## Ca2 H3 I1 [P-3m1, #164], 300 K
ML-r2SCAN results
κ_lat (c axis): 1.57 W m-1 K-1